Estimated by a model fitted to DFT

- aluminum nitride, In–Li complex (In<sub>Al</sub>–Li<sub>i</sub>): estimated hybrid DFT (HSE06) (remark: shallow levels aren't counted) (+1/−1) level relative to the valence band maximum 5.16 eV
- magnesia, N–Cu complex (N<sub>O</sub>–Cu<sub>i</sub>): ML-hybrid DFT (HSE06) (remark: shallow levels aren't counted) (+1/0) level relative to the valence band maximum 3.18 eV